Estimated by a model fitted to DFT

InP, +1 state of interstitial Pd, zinc-blende / ML-estimated r2SCAN / activation energy for migration: 0.4 eV
SnO (P4/nmm), tungsten migration by the interstitial mechanism, tetragonal, charge +6 / estimated HSE06 / rate-limiting migration barrier: 1.6 eV
HfO2, +1 state of the N interstitial, polar orthorhombic / ML-predicted HSE06 / hopping barrier for long-range diffusion: 1.47 eV
Sc2O3, B on interstitial sites with charge -1, bixbyite / surrogate r2SCAN / diffusion barrier: 1.96 eV
GaP (F-43m), Sb in interstitial configuration [0], zinc-blende / ML-predicted r2SCAN / migration enthalpy: 0.71 eV
TaN (P-6m2), Ga on the N site paired with a N vacancy, WC-type / ML-predicted r2SCAN / diffusion barrier: 5.1 eV
Y3Al5O12, S in interstitial configuration with charge +2, garnet / surrogate r2SCAN / migration barrier: 1.23 eV
α-Al2O3, O-site Se with an adjacent O vacancy carrying total charge 0 / ML-predicted r2SCAN / kinetic barrier to long-range diffusion: 4.87 eV